Crystal	Functional	Remark	Unrelaxed work of separation [J/m²]
crystalline Hf in contact with amorphous HfSiO4	ML-r2SCAN meta-GGA	a learned potential made the glass	3.13
crystalline CdNb in contact with amorphous Al2O3, interfacial oxygen 7 nm⁻²	ML-r2SCAN meta-GGA	a learned potential made the glass	2.24
crystalline NbAlN2 in contact with amorphous HfO2, interfacial oxygen 7 nm⁻²	ML-r2SCAN meta-GGA	a learned potential made the glass	4.90
HfPt in contact with amorphous SiO2	ML-r2SCAN meta-GGA	a learned potential made the glass	2.16
TiSi on amorphous Al2O3	ML-r2SCAN meta-GGA	a learned potential made the glass	1.76
RePt in contact with amorphous Al2O3	ML-r2SCAN meta-GGA	a learned potential made the glass	1.50
CoSr in contact with amorphous HfO2	ML-r2SCAN meta-GGA	a learned potential made the glass	2.34
Rh3Hf in contact with amorphous Al2O3	ML-r2SCAN meta-GGA	a learned potential made the glass	1.96
MoW in contact with amorphous Al2O3, interfacial oxygen 4.5 nm⁻²	ML-r2SCAN meta-GGA	a learned potential made the glass	2.13
Y3Ti in contact with amorphous SiO2	ML-r2SCAN meta-GGA	a learned potential made the glass	3.59
CrPd in contact with amorphous Al2O3	ML-r2SCAN meta-GGA	a learned potential made the glass	1.42
Pd in contact with amorphous HfO2	ML-r2SCAN meta-GGA	a learned potential made the glass	1.27
crystalline Mo3NbN4 in contact with amorphous HfSiO4, interfacial oxygen 4.5 nm⁻²	ML-r2SCAN meta-GGA	a learned potential made the glass	2.39
largely disordered Y3Mo in contact with amorphous HfSiO4	ML-r2SCAN meta-GGA	a learned potential made the glass	3.55
Os3Hf in contact with amorphous HfO2	ML-r2SCAN meta-GGA	a learned potential made the glass	3.37
InNi on amorphous HfO2	ML-r2SCAN meta-GGA	a learned potential made the glass	0.51